ML-RPBE predicts that an ordered MoTe1.5Se0.5(11-20) slab [P3m1, No. 156] has a ΔE_CH3* (RPBE) of 0.5 eV.

ML-r2SCAN meta-GGA gives a-Bi0.46Ba0.34Al0.2O1.33 (remark: a learned potential made the glass) a static dielectric constant ε_0 of 15.

ML-HSE06 hybrid DFT predicts that a-Ga0.1Ge0.43Si0.11Te0.36 (remark: a learned potential made the glass) has an estimated band gap E_g excluding band-tail states of 1.5 eV.

ML-r2SCAN+rVV10 predicts that GdInO3 [P2_1, No. 4] has a ΔE_f of -2.8 eV per atom.

ML-r2SCAN meta-GGA gives thallium in titanium at 550 K a grain boundary segregation free energy of -0.3 eV.

ML-HSE06 hybrid DFT gives Mg3Fe3NbSi2O14 [P321] a clamped-ion dielectric permittivity ε(∞) of 3.5.

ML-HSE06+SOC gives In0.1875Ga0.8125As0.6875Sb0.3125/In0.8125Al0.1875P on InP(001) (remark: this method failed a lab check) a conduction band step from the first layer to the second layer of 0.3 eV.

ML-HSE06 hybrid DFT predicts that amorphous Sr45Th34Si16Ti5 oxide (remark: a learned potential made the glass) has an estimated electronic gap counting tail states of 4.9 eV.

ML-r2SCAN meta-GGA gives F10HoNa3Th [P2_1, No. 4] an effective mass of holes of 13 m_0.

ML-r2SCAN meta-GGA gives Cs2H2O14P4Si [P-1, No. 2] an effective mass of holes of 14 m_0.

ML-r2SCAN meta-GGA gives CuGePd2 [Cmcm, No. 63] a ΔE_f of -0.3 eV per atom.

ML-r2SCAN+rVV10 gives the (0001) surface of Mg32TeSe25S6 [P3m1] an E_surf of 0.7 J/m^2.